ML estimates for materials that may not exist:

compound & space group & case & theory & energy to exchange two nearby atoms [eV] \\
\hline
Gd2WO6 & C2/c & Gd and W on each other's sites, charge: 0 & ML-r2SCAN & 3.12 \\
TaVWMo3 & P21/m, monoclinic & V and Ta on each other's sites, charge: 0 & ML-r2SCAN & -0.12 \\
NiGeRuO5 & I4/mmm, tetragonal & Ge and Ru on each other's sites, charge: 0 & ML-r2SCAN+U & 0.76 \\
Co2NbY & Fm-3m, cubic & Y and Nb on each other's sites, charge: 0 & ML-r2SCAN & 0.77 \\
HfPdAu2 & Pmmn & Hf and Au on each other's sites, charge: 0 & ML-r2SCAN & 2.04 \\
Au2HgGeS4 & R3 & Au and Hg on each other's sites, charge: 0 & ML-r2SCAN & 0.60 \\
Ca2BeP2 & Cmc21, orthorhombic & Be and Ca on each other's sites, charge: 0 & ML-r2SCAN & 3.18 \\
BiAlO3 & Pcca, orthorhombic & Bi and Al on each other's sites, charge: 0 & ML-r2SCAN & 2.25 \\
Y2Mg3FeNiAg5 & P4/mmm, tetragonal & Fe and Ni on each other's sites, charge: 0 & ML-r2SCAN & 0.04 \\
ZnS & F-43m, cubic & S and Zn on each other's sites, charge: 0 & ML-r2SCAN & 7.82 \\
Al3Ag2Te4F27 & P21, monoclinic & F and Al on each other's sites, charge: 0 & ML-r2SCAN & 5.20 \\
La12Co5Ge & Immm, orthorhombic & Ge and Co on each other's sites, charge: 0 & ML-r2SCAN & 0.67 \\
InAl3N4 & Cm, monoclinic & Al and In on each other's sites, charge: 0 & ML-r2SCAN & -0.75 \\
TlAl3As4 & I-42m, tetragonal & As and Al on each other's sites, charge: 0 & ML-r2SCAN+rVV10 & 2.53 \\
ZrIr3 & Pm-3m, cubic & Ir and Zr on each other's sites, charge: 0 & ML-r2SCAN & 3.43 \\
Ba2Pt & R-3m, rhombohedral & Ba and Pt on each other's sites, charge: 0 & ML-r2SCAN+rVV10 & 4.97 \\